Output of a DFT surrogate for real and hypothetical materials:

We ran ML-r²SCAN+rVV10 shifted to the HSE06 gap on SnNa₄Te₂Se₂ [Pnma, No. 62] and found that its limiting efficiency of a 0.5-micrometre-thick solar cell based on the direct absorption spectrum is 16.6 %.
When Sn₂SrS₃ [Imm2, No. 44] is calculated with ML-r²SCAN+rVV10 shifted to the HSE06 gap, the limiting efficiency of a 0.5-micrometre-thick solar cell based on the direct absorption spectrum is 24.1 %.
When RbMgI₃ (rubidium magnesium iodide) [P6₃/mmc, No. 194] is calculated with ML-r²SCAN+U+rVV10 shifted to the HSE06 gap, the limiting efficiency of a 0.5-micrometre-thick solar cell based on the direct absorption spectrum is 0.0 %.
We ran ML-r²SCAN shifted to the HSE06 gap on Hf₆Cs₂O₁₃ [C2/m, No. 12] and found that its limiting efficiency of a 0.5-micrometre-thick solar cell based on the direct absorption spectrum is 0.0 %.
When Cu₁₀BaO₆ [P4₂2₁2, No. 94] is calculated with ML-r²SCAN+U shifted to the HSE06 gap, the limiting efficiency of a 0.5-micrometre-thick solar cell based on the direct absorption spectrum is 11.0 %.
We ran ML-r²SCAN shifted to the HSE06 gap on PaTiGe2NO5F10 [P213] and found that its limiting efficiency of a 0.5-micrometre-thick solar cell based on the direct absorption spectrum is 0.0 %.
We ran ML-r²SCAN+U shifted to the HSE06 gap on Ti₆Mn₂Cu₇BaO₂₄ [Amm2, No. 38] and found that its limiting efficiency of a 0.5-micrometre-thick solar cell based on the direct absorption spectrum is 7.7 %.
When Be₂CsK₂F₇ [P-1, No. 2] is calculated with ML-r²SCAN shifted to the HSE06 gap, the limiting efficiency of a 0.5-micrometre-thick solar cell based on the direct absorption spectrum is 0.0 %.